Estimates, from a fitted model

Columns: ML-estimated shear modulus [GPa]; ML-estimated volume per atom [Å³ per atom]
Mg3Sb1.4925Bi0.4925In0.005Te0.01 | 14.8 27
Ce$_{2}$Sc$_{2}$O$_{7}$ | 79 12.8
Ti$_{0.9}$Sc$_{0.1}$ | 45.5 18.1
Lu$_{2}$Ni$_{3}$S$_{3}$O$_{15}$ | 50 11.5
Ba$_{3}$P$_{3}$N$_{7}$ | 54 14.8
N2S0.02O2.98 (P212121) | 5.4 14.1
BeGeAs$_{2}$ | 55 19.6
O3AlC2 | 26.3 13.1
Ni$_{1.7}$Fe$_{0.3}$ | 84 11.1
Cu$_{2}$GeO | 25.5 13.6
VFePt4Rh6 | 107 14.0
K$_{3}$HIrO$_{4}$ | 16.0 16.2
TiB$_{1.87}$C$_{0.1}$ | 253 8.6
BH$_{6}$ClO$_{4}$ | 14.4 9.4
K$_{0.85}$Rb$_{0.15}$Br | 7.4 37
Mg$_{5}$Sc$_{2}$Mn$_{3}$Si$_{3}$O$_{20}$ | 77 10.4
Sr$_{18}$Si$_{5}$Ge$_{8}$ | 23.1 32
Dy$_{0.99}$Yb$_{0.01}$O | 86 14.1
NbV$_{2}$ | 40.4 15.3
Be2Si0.98C0.02O4 (R-3) | 99 8.8
Zr$_{2}$AlC$_{0.64}$N$_{0.36}$ (No. 194) | 99 16.7
Nd$_{2}$CsSbO$_{6}$ | 50 16.2
MgRuF$_{6}$ (No. 148) | 25.2 12.7
Hf$_{3}$Sn$_{2}$Ge | 61 20
LuTiV | 32.9 19.9
Ta$_{8}$Nb$_{2}$Ni$_{3}$ | 95 16.3
AlTiNb | 63 17.0
Si$_{0.96}$Al$_{0.04}$O$_{1.984}$H$_{0.019}$ | 46.0 13.2
ScDy$_{2}$Mn$_{4}$ | 38.6 19.1
Mn2AlCo2 | 85 12.2
La$_{8}$Pt$_{2}$CO$_{16}$ | 46.7 15.1
Y$_{2}$CrGeO$_{8}$ (No. 82) | 57 11.9